Estimated by a model fitted to DFT

Formula; System; Method; Migration barrier [eV]
4H-carborundum; Ta interstitial migration, q=+2; ML-r2SCAN meta-GGA; 2.17